Surrogate-model predictions for possibly hypothetical materials (not calculations).

With ML-r²SCAN+rVV10, we obtain for CsAgPb2Br2Cl4 (space group P-1) an electron effective mass m* of 0.70 m_e.
Calculations on C5H6N6S4 (space group P-1) with ML-r²SCAN+rVV10 yield an electron effective mass m* of 5.2 m_e.
With ML-r2SCAN, we obtain for Cd2 Ga1 Li1 S4 (space group I-42m) an electron effective mass m* of 0.242 m_e.
Calculations on Hf1 O7 V2 (space group P21) with ML-r2SCAN yield an electron effective mass m* of 1.75 m_e.